Machine-learning estimates, not calculations

{"formula": "copper tantalum telluride (100) covered by cuprous chromite (1-102)", "xc": "estimated r²SCAN+rVV10", "W_sep [J/m2]": 0.72}